Estimated by a model fitted to DFT

ML-estimated r²SCAN+rVV10 predicts that Rh2P(100) (Fm-3m)/BaMg2As2(0001) (P-3m1) (remark: this method failed a lab check: work of separation) has a work of interfacial separation of 2.3 J m-2.
ML-estimated r²SCAN+rVV10 predicts that ZnAl2S4(100) (Fd-3m)/BaTiF6(10-10) (R-3m) has a work of interfacial separation of 0.6 J m-2.
ML-estimated r²SCAN+rVV10 predicts that P6/mmm TaB2(10-12) on I4/mcm Cr5B3(112) has a work of interfacial separation of 4.9 J m-2.
ML-estimated r²SCAN+rVV10 gives tugarinovite-type MoO2(−101) with a Sb(0001) overlayer (remark: this method has passed no lab check, and failed one on pairs that react) a work of separation (WoS) of 0.3 J m-2.
ML-estimated r²SCAN+rVV10 predicts that BaPd(111) (Cmcm)/YB4(110) (P4/mbm) has a work of interfacial separation of 2.9 J m-2.
ML-estimated r²SCAN+rVV10 gives BeSiN2(010) (Pna21)/Mg2SiO4(010) (Pnma) a work of interfacial separation of 2 J m-2.
ML-estimated r²SCAN+rVV10 gives ScPt3(111) (Pm-3m)/AgScO2(0001) (R-3m) (remark: this method failed a lab check: work of separation) a work of interfacial separation of 2.7 J m-2.
ML-estimated r²SCAN+rVV10 gives TiSb2(101) (I4/mcm)/Sn(100) (I41/amd) a work of interfacial separation of 1.1 J m-2.
ML-estimated r²SCAN+rVV10 gives ScPt(110) (Pm-3m)/RbHoSe2(10-14) (R-3m) (remark: this method failed a lab check: work of separation) a work of interfacial separation of 1.1 J m-2.
ML-estimated r²SCAN+rVV10 gives RhTe(10-11) (P63/mmc)/BaZnOS(001) (Cmcm) (remark: this method failed a lab check: work of separation) a work of interfacial separation of 0.9 J m-2.
ML-estimated r²SCAN+rVV10 gives FePt(001) (P4/mmm)/BiInO3(100) (Pna21) (remark: this method failed a lab check: work of separation) a work of interfacial separation of 2.5 J m-2.
ML-estimated r²SCAN+rVV10 predicts that I41/amd WB(001) on Pmmn Cu3Sn(001) has a work of interfacial separation of 2.6 J m-2.